Machine-learning estimates, not calculations

Q: What does surrogate HSE06 give for the titanium-sulfur pair (Ti_Hf–S_O) in ferroelectric orthorhombic hafnium dioxide (remark: shallow levels aren't counted)?
A: The charge-state transition level (0/-) referenced to the VBM is 3.89 eV.

Q: What does surrogate HSE06 give for the fluorine-bismuth pair (F_Si–Bi_C) in 3C-carborundum (remark: shallow levels aren't counted)?
A: The charge-state transition level (2+/+) referenced to the VBM is 1.02 eV.

Q: What does ML-predicted HSE06 give for Li on Al's site next to P on O's site in alpha-Al2O3 [R-3c]?
A: The E_bind (Li_Al^• + P_O^••• -> (Li_Al-P_O)^••••, positive = bound) is 5.81 eV.